Estimates, from a fitted model

compound | ML-estimated stiffness coefficient C11 [GPa]
Kr0.85S0.15 is 10.2
TaZn0.6B1.4 is 451
HoNiDy4Ge2 is 116
Cu3Co is 189
Cd0.77Mg0.23 is 70
Fe0.2Ni3.8 is 257
HBCu2 is 192
DyAl3Br12 is 15.6
Si7Ga3 is 134
Zn2Ge is 107
TlGa3Te3Se2 is 53
NaYCl4 is 37.0
C0.99Ge0.01 is 1056
Er0.9Ho0.1 is 80
B2 BeRh is 327
Tl2AgFeBr6 is 34.7
Co2.43Fe0.47Ca0.12Al1.96Ga0.02Si3O12 is 307
W3Al7 is 282
Ta0.87W0.13 is 295
Fe0.87Mn0.13 is 202
Ba6Si8P15 is 116
In0.89Bi0.11 is 49.6
Y3Sc3V3RhO18 is 218
Ba2CaO2Cl2 is 94